Machine-learning estimates, not calculations

| compound | functional | remark | work of separation W_sep [J/m^2] |
|---|---|---|---|
| tetragonal BaO2(001) covered by perovskite KMgH3(100) | ML-r2SCAN+rVV10 | - | 0.35 |
| CoAl(110) on SrMoO3(110) (cubic perovskite structure) | ML-r2SCAN+rVV10 | this method has passed no lab check, and failed one on pairs that react | 1.92 |
| rhombohedral CaGa2As2(10-14) covered by tetragonal CdAs2(100) | ML-r2SCAN+rVV10 | - | 0.81 |
| cubic BeSe(110) covered by kesterite Cu2ZnSnS4(100) | ML-r2SCAN+rVV10 | - | 0.55 |
| hexagonal perovskite Ba5Nb4O15(0001) covered by rocksaline MgMoN2(10-10) | ML-r2SCAN+rVV10 | - | 1.33 |
| C15 HfMo2(100) covered by C49 ZrSi2(010) | ML-r2SCAN+rVV10 | - | 5.33 |
| Fd-3m LuIr2(111) on P-6m2 ZrTe(10-10) | ML-r2SCAN+rVV10 | - | 1.7 |
| rhombohedral KNdS2(10-14) covered by cubic BaSnO3(110) | ML-r2SCAN+rVV10 | - | 1 |